# Surrogate-model predictions (not calculations)

[ML-r2SCAN+rVV10 with HSE06 band edges] cubic BaO (100) covered by tetragonal CdZnTe2 (100) [zincblende (110)]: VBM of CdZnTe2 relative to BaO = 0.63 eV
[ML-DFT (r2SCAN)] LaNi2In (Pmma, no. 51), neutral Ni vacancy, Ni-rich: energy of formation = 0.60 eV
[ML-r2SCANh] KCuMoS4 (I-4c2, no. 120): heat of formation = -0.82 eV atom⁻¹
[ML-DFT (r2SCAN)] Na2In(CO3)(PO4) (C2, no. 5): bulk elastic modulus = 68 GPa
[ML-PBEsol + SOC] Th2S (R-3m, no. 166): intrinsic resistivity at 300 K = 44.7 μΩ-cm
[ML-DFT (r2SCAN)] interface between crystalline MoVN2 and HfO2, with 2 interfacial O atoms per nm² (remark: a learned potential made the glass): unrelaxed work of adhesion = 3.11 J m-2
[ML-DFT (r2SCAN)] BiRhSe(100) surface (P213, no. 198): ionization potential (IP) = 4.73 eV
[ML-DFT (r2SCAN)] calcium metal (Im-3m, no. 229), dilute limit of V doping: enthalpy of solution from the pure element = 1.24 eV
[ML-r2SCAN with HSE06 band edges] Hf3Si2 on a GaN (000-1) substrate (remark: this method failed a lab check): Schottky barrier Φn = 0.76 eV
[an ML model of a dielectric-dependent hybrid + SOC] PbTiO3/AgNbO3 on BaTiO3(001) (remark: this method failed a lab check): VBM of PbTiO3 relative to AgNbO3 = 0.29 eV
[ML-HSE06 + SOC] junction between In0.625Ga0.375As0.5625P0.4375 and Si0.09375Ge0.90625 on Si0.5Ge0.5(001) (remark: this method failed a lab check): VBM of In0.625Ga0.375As0.5625P0.4375 relative to Si0.09375Ge0.90625 = -0.48 eV
[ML-hybrid DFT (HSE06)] Ba2ReO5 (Pnma, no. 62): predicted bandgap = 1.17 eV
[ML-r2SCAN with HSE06 band edges] bismuth trioxide (P21/c, no. 14), Sn on the Bi site, in the growth limit that most favours this defect (remark: further charges may be stable): midgap formation energy = 1.34 eV
[ML-DFT (r2SCAN)] RbZnPb3F9 (P-6c2): optical permittivity ε_opt = 2.91
[ML-DFT (r2SCAN)] Ta4PtZn2 (P6222, no. 180): shear modulus G = 100 GPa
[ML-DFT (r2SCAN)] Ba3Ho3ReSnO12 (P-4n2, no. 118), 300 K: isotopically pure lattice thermal conductivity = 1.69 W/(m K)
[ML-DFT (r2SCAN)] Zr3TaP4 (Pm-3m, no. 221), Ta–Zr antisite pair, charge: 0: formation energy of a pair of neighbouring anti-site defects = 0.11 eV
[ML-r2SCAN+rVV10] P42/mnm SnO2(100) on P63mc ZnO(10-10) (remark: this method failed a lab check): work of separation W_sep = 1.22 J m-2
[ML-DFT (r2SCAN)] HfN on an AlP (110) substrate: interfacial energy σ = 1.41 J m-2
[ML-r2SCAN with HSE06 band edges] Mg24Zn7CdAg4Se2S40 (P41), interstitial Zn (remark: further charges may be stable): (0/-) level relative to the valence band maximum = 1.75 eV
[ML-r2SCAN+rVV10 with HSE06 band edges] hexagonal NiAs (10-10)/cubic CdS (110) interface (remark: this method failed a lab check): Schottky barrier Φn = 0.37 eV
[an ML model of a dielectric-dependent hybrid + SOC] junction between Sr0.5Pb0.5Hf0.5Ge0.5O3 and SrSnO3 on SrTiO3(001) (remark: this method failed a lab check): VBM of Sr0.5Pb0.5Hf0.5Ge0.5O3 relative to SrSnO3 = 1.55 eV
[ML-r2SCAN+rVV10] CsSr4YAs4 (P2/m), at 300 K: isotopically pure lattice thermal conductivity = 0.96 W/(m K)
[ML-r2SCAN+rVV10] amorphous 47.1B2O3-52.9PbO (mol%) (remark: a learned potential made the glass): Young's modulus E = 36.5 GPa
[ML-r2SCAN with HSE06 band edges] gallium orthovanadate (Cmcm, no. 63), N on the O site, in the growth limit that most favours this defect (remark: further charges may be stable): midgap formation energy = 3.71 eV
[ML-DFT (r2SCAN)] Mg5Zn6Ga (Cmmm, no. 65): plasma frequency = 8.08 eV
[an ML model of a dielectric-dependent hybrid + SOC] junction between β-In0.25Ga1.75O3 and β-Al0.75In0.5Ga0.75O3 on β-Al2O3(−201) (remark: this method failed a lab check): VBM of β-In0.25Ga1.75O3 relative to β-Al0.75In0.5Ga0.75O3 = -0.17 eV
[ML-r2SCAN+rVV10] CuSbP2Se6 (R-3, no. 148): heat of formation = -0.16 eV atom⁻¹
[ML-DFT (r2SCAN)] amorphous 90.1SiO2-9.9K2O (mol%) (remark: a learned potential made the glass): static relative permittivity εr = 4.92
[ML-r2SCAN+rVV10] amorphous 69HfO2-31WO3 (mol%) (remark: a learned potential made the glass): Young's modulus E = 92 GPa
[ML-r2SCAN+rVV10] KTl3Ca4S6 (R3), (12-32) surface: surface formation energy = 0.51 J m-2
[ML-r2SCAN+rVV10 with HSE06 band edges] Sb (0001)/1L h-BN contact (remark: this method failed a lab check): Schottky barrier Φn = 3.09 eV